lanthanum vanadite (Imma, orthorhombic) by ML-r2SCAN+U (remark: without LO-TO splitting) → highest Γ-point phonon frequency 683 1/cm